Throughout this document, values are a machine-learned model's estimates of what the named functional would produce, not calculations or measurements. Some random noise has been added.

Result for an interface between LaGe (relaxed from COD 7222537) and SiGe(110) containing the O interstitial (remark: an idealized interface), ML-estimated r2SCAN level, segregation energy: about -3.5 eV.
In the case of the S interstitial at an interface site in the ScNiSi/Si(111) stack (remark: an idealized interface), the bulk-to-interface segregation energy from ML-estimated r2SCAN is -1.71 eV.
The ML-estimated HSE06 binding energy (neutral pair relative to its separate neutral parts, positive if bound) for the Be-on-Si substitution immediately neighbouring Au occupying one Si site in Si is about 0.6 eV.
The ML-estimated HSE06 defect-pair binding energy (all species neutral, positive for attraction) for Ge containing Mn at a site normally held by Ge and the Pt-on-Ge substitution as nearest neighbours is 0.69 eV.
The ML-estimated HSE06 data give the pair binding energy for a vacant Si site with Sc occupying one Si site as its nearest neighbour in α-quartz SiO2 (remark: all defects neutral) as 3.0 eV.
